Learned estimates of DFT results (not first-principles results).

crystal	method	remark	Young's modulus [GPa]
amorphous 48.1La₂O₃-34.1HfO₂-17.8ZrO₂ (mol%)	ML-r2SCAN+rVV10	a learned potential made the glass	95
amorphous Hf47Si45Y8 oxide	ML-r2SCAN+rVV10	a learned potential made the glass	99
amorphous Te53Ta47 oxide	ML-r2SCAN+rVV10	a learned potential made the glass	65
amorphous As66Sn34 oxide	ML-r2SCAN+rVV10	a learned potential made the glass	62